Surrogate-model predictions

MgO (Fm-3m), Li on Mg's site next to S on O's site; estimated HSE06 (remark: shallow levels aren't counted); ε(+/0) − E$_v$ 1.18 eV
baddeleyite-type hafnia, C incorporated on the Hf sublattice adjacent to Si incorporated on the O sublattice; ML-predicted HSE06 (remark: shallow levels aren't counted); ε(6+/4+) − E$_v$ 1.63 eV
α-calcium fluoride, Mg incorporated on the Ca sublattice adjacent to C in an interstitial position; ML-predicted HSE06 (remark: shallow levels aren't counted); ε(2+/+) − E$_v$ 4.02 eV
α-aluminum oxide (#167), Mg incorporated on the Al sublattice adjacent to Sc incorporated on the Al sublattice; surrogate HSE06 (remark: shallow levels aren't counted); ε(+/0) − E$_v$ 0.34 eV
hexagonal gallium nitride, S incorporated on the N sublattice adjacent to a vacancy on the Ga sublattice; ML-estimated HSE06 (remark: shallow levels aren't counted); ε(0/−) − E$_v$ 1.5 eV
zinc-blende GaP (F-43m), Li on Ga's site next to Zr on Ga's site; ML-HSE06 (remark: shallow levels aren't counted); ε(0/−) − E$_v$ 0.23 eV
diamond-cubic germanium, substitutional Al impurity adjacent to a substitutional In impurity; ML-HSE06 (remark: shallow levels aren't counted); ε(0/−) − E$_v$ 0.15 eV
zinc-blende InP (F-43m), Ge on In's site next to interstitial N; ML-HSE06 (remark: shallow levels aren't counted); ε(2+/+) − E$_v$ 0.12 eV
HfZrO$_4$ (HZO) (#7), Ag incorporated on the Hf sublattice adjacent to C in an interstitial position, compositionally ordered alloy; surrogate HSE06 (remark: shallow levels aren't counted); ε(3+/2+) − E$_v$ 0.79 eV
rutile SnO2 (P42/mnm), In on Sn's site next to interstitial Cr; estimated HSE06 (remark: shallow levels aren't counted); ε(+/0) − E$_v$ 2.75 eV
monoclinic zirconium dioxide (#14), Mg incorporated on the Zr sublattice adjacent to Fe in an interstitial position; estimated HSE06 (remark: shallow levels aren't counted); ε(0/−) − E$_v$ 2.89 eV
bixbyite indium(III) oxide, Sn incorporated on the In sublattice adjacent to Ni in an interstitial position; estimated HSE06 (remark: shallow levels aren't counted); ε(2+/+) − E$_v$ 1.95 eV
ZrSiO$_4$ (zirconium silicate) (#141), F incorporated on the O sublattice adjacent to Re incorporated on the Zr sublattice; ML-estimated HSE06 (remark: shallow levels aren't counted); ε(2+/+) − E$_v$ 3.53 eV
sphalerite zinc selenide, Na incorporated on the Zn sublattice adjacent to a vacancy on the Se sublattice; ML-predicted HSE06 (remark: shallow levels aren't counted); ε(+/−) − E$_v$ 1.66 eV
4H-silicon carbide, Al incorporated on the Si sublattice adjacent to Cl incorporated on the C sublattice; ML-predicted HSE06 (remark: shallow levels aren't counted); ε(0/−) − E$_v$ 2.94 eV
2H-tungsten diselenide (#194), Re incorporated on the W sublattice adjacent to a W self-interstitial; ML-HSE06 (remark: shallow levels aren't counted); ε(2+/+) − E$_v$ 0.24 eV
zincite (zinc oxide), Sr incorporated on the Zn sublattice adjacent to Cu in an interstitial position; ML-predicted HSE06 (remark: shallow levels aren't counted); ε(2+/+) − E$_v$ 0.88 eV
beta-gallium(III) oxide (#12), In incorporated on the Ga sublattice adjacent to Sr incorporated on the Ga sublattice; ML-predicted HSE06 (remark: shallow levels aren't counted); ε(0/−) − E$_v$ 0.92 eV
rhombohedral LAO (#167), Ag incorporated on the La sublattice adjacent to Hf incorporated on the La sublattice; ML-estimated HSE06 (remark: shallow levels aren't counted); ε(0/−) − E$_v$ 1.01 eV
zinc-blende SiGe (F-43m), Ga on Si's site next to Lu on Si's site, an ordered alloy; surrogate HSE06 (remark: shallow levels aren't counted); ε(0/−) − E$_v$ 0.28 eV
α-quartz silica (#154), F incorporated on the O sublattice adjacent to Nb incorporated on the Si sublattice; ML-HSE06 (remark: shallow levels aren't counted); ε(−/2−) − E$_v$ 7.04 eV
zinc blende boron nitride, Sr incorporated on the B sublattice adjacent to a vacancy on the B sublattice; ML-predicted HSE06 (remark: shallow levels aren't counted); ε(3−/4−) − E$_v$ 4.72 eV
β-Si3N4 (P63/m), O on N's site next to P on N's site; estimated HSE06 (remark: shallow levels aren't counted); ε(−/3−) − E$_v$ 5.06 eV
diamond cubic silicon (#227), substitutional S impurity adjacent to K in an interstitial position; ML-predicted HSE06 (remark: shallow levels aren't counted); ε(2+/+) − E$_v$ 0.13 eV
2H-WS2 (P63/mmc), In on W's site next to interstitial C; ML-estimated HSE06 (remark: shallow levels aren't counted); ε(0/−) − E$_v$ 0.95 eV
2H-molybdenum disulphide, Ga incorporated on the S sublattice adjacent to a vacancy on the S sublattice; ML-predicted HSE06 (remark: shallow levels aren't counted); ε(0/−) − E$_v$ 0.68 eV
cubic Y2O3 (Ia-3), interstitial Na next to interstitial O; estimated HSE06 (remark: shallow levels aren't counted); ε(+/−) − E$_v$ 1.73 eV
zinc blende gallium arsenide (#216), C incorporated on the As sublattice adjacent to vanadium in an interstitial position; ML-predicted HSE06 (remark: shallow levels aren't counted); ε(+/0) − E$_v$ 0.76 eV
tetragonal STO, As incorporated on the O sublattice adjacent to K in an interstitial position; estimated HSE06 (remark: shallow levels aren't counted); ε(8+/6+) − E$_v$ 0.75 eV
sinoite (disilicon dinitride oxide), Ag incorporated on the Si sublattice adjacent to a vacancy on the Si sublattice; ML-estimated HSE06 (remark: shallow levels aren't counted); ε(2−/3−) − E$_v$ 3.67 eV
B3 aluminum arsenide, Mn incorporated on the Al sublattice adjacent to Mo incorporated on the Al sublattice; surrogate HSE06 (remark: shallow levels aren't counted); ε(0/−) − E$_v$ 1.37 eV
gallium antimonide-I, O incorporated on the Sb sublattice adjacent to Mn in an interstitial position; ML-HSE06 (remark: shallow levels aren't counted); ε(+/0) − E$_v$ 0.3 eV